Output of a DFT surrogate for real and hypothetical materials

When Rb2LiVO4 (Fddd) (at 300 K) is calculated with ML-r²SCAN+rVV10, the percentage of lattice thermal conductivity from wave-like tunnelling is 34.5.

When NaSr2NH2 (Pnma) (at 300 K) is calculated with ML-r2SCAN, the percentage of lattice thermal conductivity from wave-like tunnelling is 8.6.

When Ba<sub>4</sub>AgCuO<sub>6</sub> (Cmcm, orthorhombic) (calculated at 300 K) is calculated with ML-r2SCAN, the percentage of lattice thermal conductivity from wave-like tunnelling is 7.5.

When BaCeSO6 (P-31c) (at 300 K) is calculated with ML-r2SCAN, the percentage of lattice thermal conductivity from wave-like tunnelling is 10.9.

We ran ML-r2SCAN on LiNi2NCl2 (P-1) (at 300 K) and found that its percentage of lattice thermal conductivity from wave-like tunnelling is 5.9.

When Mg<sub>2</sub>ZnO<sub>3</sub> (Pmmn, orthorhombic) (calculated at 300 K) is calculated with ML-r2SCAN, the percentage of lattice thermal conductivity from wave-like tunnelling is 3.6.

We ran ML-r2SCAN on BiSiSbO<sub>6</sub> (P-31c, trigonal) (calculated at 300 K) and found that its percentage of lattice thermal conductivity from wave-like tunnelling is 5.4.

We ran ML-r²SCAN+rVV10 on CuCrGeTe<sub>4</sub> (Cmcm, orthorhombic) (calculated at 300 K) and found that its percentage of lattice thermal conductivity from wave-like tunnelling is 1.6.

We ran ML-r²SCAN+rVV10 on BaCu2S2 (I41/amd) (at 300 K) and found that its percentage of lattice thermal conductivity from wave-like tunnelling is 7.7.

We ran ML-r²SCAN+rVV10 on Ba<sub>2</sub>Zr<sub>3</sub>Se<sub>8</sub> (C2/m, monoclinic) (calculated at 300 K) and found that its percentage of lattice thermal conductivity from wave-like tunnelling is 11.8.

We ran ML-r2SCAN on SrNd<sub>2</sub>O<sub>4</sub> (Pnma, orthorhombic) (calculated at 300 K) and found that its percentage of lattice thermal conductivity from wave-like tunnelling is 21.9.

When RbScW2O8 (C2/c) (at 300 K) is calculated with ML-r2SCAN, the percentage of lattice thermal conductivity from wave-like tunnelling is 11.4.

We ran ML-r2SCAN on SrGe<sub>7</sub>P<sub>12</sub> (R-3, rhombohedral) (calculated at 300 K) and found that its percentage of lattice thermal conductivity from wave-like tunnelling is 24.7.

When CoBi<sub>2</sub>GeO<sub>6</sub> (R3, rhombohedral) (calculated at 300 K) is calculated with ML-r²SCAN+U, the percentage of lattice thermal conductivity from wave-like tunnelling is 14.4.

When La3GaO6 (Cmc21) (at 300 K) is calculated with ML-r2SCAN, the percentage of lattice thermal conductivity from wave-like tunnelling is 11.1.

When Sn<sub>2</sub>CrPO<sub>6</sub> (Fm-3m, cubic) (calculated at 300 K) is calculated with ML-r²SCAN+U, the percentage of lattice thermal conductivity from wave-like tunnelling is 20.3.

When HfFeIrAl (F-43m, cubic) (calculated at 300 K) is calculated with ML-r2SCAN, the percentage of lattice thermal conductivity from wave-like tunnelling is 0.3.

We ran ML-r2SCAN on strontium orthoplumbate (Pbam, orthorhombic) (calculated at 300 K) and found that its percentage of lattice thermal conductivity from wave-like tunnelling is 4.5.

We ran ML-r2SCAN on Zn3Al2S6 (R3) (at 300 K) and found that its percentage of lattice thermal conductivity from wave-like tunnelling is 1.0.

We ran ML-r2SCAN on NdSeF (P4/nmm, tetragonal) (calculated at 300 K) and found that its percentage of lattice thermal conductivity from wave-like tunnelling is 3.4.

When magnesium cobaltite (P2<sub>1</sub>/m, monoclinic) (calculated at 300 K) is calculated with ML-r²SCAN+U, the percentage of lattice thermal conductivity from wave-like tunnelling is 2.6.

When K<sub>7</sub>Te<sub>10</sub> (R32, rhombohedral) (calculated at 300 K) is calculated with ML-r²SCAN+rVV10, the percentage of lattice thermal conductivity from wave-like tunnelling is 34.9.

When 6H-perovskite Ba<sub>3</sub>NiRu<sub>2</sub>O<sub>9</sub> (calculated at 300 K) is calculated with ML-r²SCAN+U, the percentage of lattice thermal conductivity from wave-like tunnelling is 8.8.

We ran ML-r²SCAN+rVV10 on germanium diiodide (P-3m1, trigonal) (calculated at 300 K) and found that its percentage of lattice thermal conductivity from wave-like tunnelling is 9.5.